compound & symmetry & case & theory & remark & result \\
\hline
1L WSSe (Se side down) on a Co(10-10) electrode & - & - & ML-r2SCAN+rVV10 with HSE06 band edges & this method failed a lab check & n-type Schottky barrier 0.85 eV \\
SrNi6Pb3O16 & C2/m & - & ML-r2SCAN & - & total (electronic + ionic) dielectric constant 15.6 \\
orthorhombic SnMoTc & Cmcm, orthorhombic & (011) surface plane & ML-r2SCAN+rVV10 & - & electron work function 4.51 eV \\
MgRh contact to GaN(10-10) & - & - & ML-r2SCAN & - & energy per unit interface area 1.32 J/m2 \\
tetragonal Hf$_{2}$Ni$_{2}$Zn & P4/mbm, tetragonal & - & ML-r2SCAN & - & estimated E$_{gap}$ 0.00 eV \\
orthorhombic SrZn$_{2}$Al & Fmmm, orthorhombic & - & ML-r2SCAN & - & K$_{0}$ 48.1 GPa \\
In$_{x}$Ga$_{1-x}$P (x = 0.875)/In$_{x}$Al$_{1-x}$P (x = 0.5) interface, pseudomorphic on InP(110) & - & - & ML-HSE06 + SOC & this method failed a lab check & valence band offset ΔE$_{v}$ (positive if lower in the second layer) 0.13 eV \\
monoclinic Be$_{2}$Cd$_{2}$Te$_{3}$Se & C2, monoclinic & Ni replacing Be ($\mathrm{Ni_{Be}}$), under the most favorable growth conditions for the defect & ML-r2SCAN+rVV10 with HSE06 band edges & further charges may be stable & formation energy ΔE$_{f}$ with the Fermi level at the center of the bandgap 0.65 eV \\
monolayer PtSe2 on Ni(111) & - & - & ML-r2SCAN+rVV10 & - & ideal work of separation (unrelaxed) 1.63 J/m2 \\
triclinic K$_{6}$Ni$_{3}$P$_{2}$PtC$_{2}$O$_{17}$ & P-1, triclinic & (010) surface plane, from the bulk band edges & ML-r2SCAN+U & - & ionization potential 3.88 eV \\
1L HfS$_{2}$ on a Cu(111) electrode & - & - & ML-r2SCAN+rVV10 with HSE06 band edges & this method failed a lab check & n-type Schottky barrier 0.25 eV \\
amorphous Si88Y12 oxide & - & - & an ML model of a learned potential & - & ρ 2.49 g cm⁻³ \\